Values estimated by a neural network for possibly hypothetical materials (not first-principles results).

ML-r2SCAN gives ScZrPd (space group P4mm) a phonon-limited resistivity at 300 K of 29 μΩ cm.